Values estimated by a neural network for known or invented materials.

## orthorhombic PtSiZn (Pnma)
ML-DFT-r2SCAN results
incompressibility: 155 GPa

## cubic Co4CsFeO8 (F-43m)
ML-r²SCAN+U results
incompressibility: 173 GPa

## Yb6Al5Cu18 (Fm-3m)
ML-DFT-r2SCAN results
incompressibility: 95 GPa

## tetragonal CaN5Th4 (I4/m)
ML-DFT-r2SCAN results
incompressibility: 165 GPa

## rhombohedral Cl2CuNa (R-3m)
ML-r²SCAN+U results
incompressibility: 21.9 GPa

## orthorhombic CrO4Sn2 (Cmce)
ML-r²SCAN+U results
incompressibility: 70 GPa

## NiIrRu2 (P-4)
ML-DFT-r2SCAN results
incompressibility: 315 GPa

## trigonal Ag7PtSr2 (P3m1)
ML-DFT-r2SCAN results
incompressibility: 68 GPa

## tetragonal Ca3Ge15Ru5Y2 (P4mm)
ML-DFT-r2SCAN results
incompressibility: 98 GPa

## hexagonal Ga7Ho2Nb10Si (P63mc)
ML-DFT-PBEsol results
incompressibility: 149 GPa

## trigonal AgCuIn2Sn4 (P-3m1)
ML-DFT-r2SCAN results
incompressibility: 57 GPa

## hexagonal GeNiPt (P-62m)
ML-DFT-r2SCAN results
incompressibility: 200 GPa